Estimates, from a fitted model

If I recall correctly, Ca2FeMoS6 [#14] has an ML-estimated energy gap of 0.63 electron volts.
-- ML-estimated band gap of Sb1.26As1.74S4 is 1.87 electronvolts
The ML-estimated bandgap of FeSn2O2(VO4)2 is 1.96 eV (room temperature).
Slide 4: PbMo0.64W0.36O4 at a glance
ML-estimated bandgap: 3.29 eV
Under ambient conditions, Al4Cr3S10 has an ML-estimated band gap energy of 1.71 eV.
Note that the room-temperature ML-estimated band gap of Mo0.94Ti0.06Rh2O6 is 0.37 electron-volts.
Recall: the ML-estimated fundamental gap of Ge0.26Pb0.74Se is 0.14 eV.
NaHo0.4Bi0.6S2 features an ML-estimated band gap E_g of 1.41 electronvolts.
Rb2NaVCl6 — ML-estimated band gap energy: 2.74 electron volts
H1.94F0.06; ML-estimated band gap; 13.72 electron-volts
CsEuI3 (Pnma) / ML-estimated band gap / 2.6 electronvolts
Regarding As0.75P0.25, its ML-estimated band gap E_g is 0.22 eV.
Slide 4: AgCl0.2Br0.8 at a glance
ML-estimated band gap: 2.5 electron-volts
The room-temperature ML-estimated forbidden gap of Eu2SnO4 comes to 3.80 eV.
The standard ML-estimated fundamental band gap of AsPIr is 0.53 eV.
Caption: ZrTe2O8 unit cell. ML-estimated band gap: 3.77 electron volts.